Within ML-r2SCAN+rVV10, rhombohedral Sc4Au3Al in R-3m, No. 166 is found to have an ω_p,min of 3.55 eV.

monoclinic Na2CdRh2S6 in C2/m, No. 12 was studied in ML-r2SCAN shifted to the HSE06 gap, where its optical anisotropy Δn (589 nm) equals 1.15.

Within ML-HSE06, orthorhombic Gd2TiO5 in Pnma, No. 62 is found to have a birefringence of 0.034.

NbNiSSe in Pmna was studied in ML-r2SCAN+rVV10, where its DOS at the Fermi level (SOC included) equals 0.379 per eV per atom.